{"compound": "interface between crystalline FeZn and a-Al2O3", "method": "ML-r²SCAN", "remark": "a learned potential made the glass; this method failed a lab check", "effective work function [eV]": 4.29}
{"compound": "cubic ZrIr3 (111) on a rhombohedral CdCl2 (0001) substrate", "method": "ML-r2SCAN+rVV10 with HSE06 band edges", "remark": "this method failed a lab check", "electron barrier height [eV]": 0.44}